Output of a DFT surrogate for materials that may not exist (not calculations):

Q: What does ML-r²SCAN give for the Ca-Zr compound Ca3Zr (#194)?
A: The interband ε2 (5 eV) is 2.67.

Q: What does ML-r²SCAN give for SbSc2Si (#139)?
A: The resistivity times mean free path is 21.7 ×10⁻¹⁶ Ω m².